Estimated by a model fitted to DFT

monoclinic HfO2, Si on the O site paired with interstitial Li
functional: ML-predicted HSE06
binding energy (positive if they attract) (between neutral defects): 2.75 eV